Estimated by a model fitted to DFT

Calculations on hexagonal titanium monoselenide (10-10) on a face-centered cubic palladium(100) substrate with ML-r2SCAN+rVV10 yield a work of separation of 2.7 J/m².
With ML-r2SCAN+rVV10, we obtain for rhombohedral Sr$_{3}$P$_{2}$O$_{8}$(0001) on a hexagonal barium nickelate (10-10) substrate a work of separation of 1 J/m².
With ML-r2SCAN+rVV10, we obtain for face-centered cubic lead(100) on an orthorhombic V$_{2}$MoO$_{8}$(010) substrate (remark: this method failed a lab check: work of separation) a work of separation of 1 J/m².
With ML-r2SCAN+rVV10, we obtain for Fm-3m Ir(100) on P4/nmm CaHCl(001) (remark: this method failed a lab check: work of separation) a work of separation of 0.7 J/m².
With ML-r2SCAN+rVV10, we obtain for Fm-3m Cu(111) on P4/mmm MnPt(001) a work of separation of 3.4 J/m².
Calculations on CsCl-type YAg(110) on a monoclinic cobalt monogermanide (001) substrate with ML-r2SCAN+rVV10 yield a work of separation of 3.3 J/m².
With ML-r2SCAN+rVV10, we obtain for Fm-3m Rh(111) on I4/mmm WSi2(101) a work of separation of 4.7 J/m².
With ML-r2SCAN+rVV10, we obtain for Fm-3m Co(100) on P-4m2 CdZnTe2(100) [zincblende (110)] (remark: this method failed a lab check: work of separation) a work of separation of 1.6 J/m².